# Machine-learning estimates for known or invented materials

rhombohedral Bi2AsSe in R-3m; ML-r2SCAN+rVV10; modulus of rigidity 14 GPa
hexagonal Hf5Pt2Cu3Ga3Sn2 in P63mc; ML-r2SCAN+rVV10; modulus of rigidity 78 GPa
rhombohedral BaCa2Au9 in R-3m; ML-r²SCAN; modulus of rigidity 21 GPa
tetragonal Ba6Ni5Mo3Se12 in P4/nbm; ML-r2SCAN+rVV10; modulus of rigidity 26 GPa
AuRh2In4 in I4/mmm; ML-r²SCAN; modulus of rigidity 38 GPa
monoclinic Sr2Mo2C in C2/c; ML-r²SCAN; modulus of rigidity 28 GPa
Sr19Hg5P3Au9 in P-3m1; ML-r²SCAN; modulus of rigidity 16 GPa
RbSnP2S7 in C2; ML-r2SCAN+rVV10; modulus of rigidity 9 GPa
orthorhombic ErAl5 in Cmmm; ML-r2SCAN+rVV10; modulus of rigidity 52 GPa
hexagonal CePtCd in P-62m; ML-r²SCAN; modulus of rigidity 29 GPa
triclinic PaTi2Mo18Se24 in P-1; ML-r²SCAN; modulus of rigidity 34 GPa
tetragonal ScMnCoSe2 in I-4m2; ML-r²SCAN; modulus of rigidity 28 GPa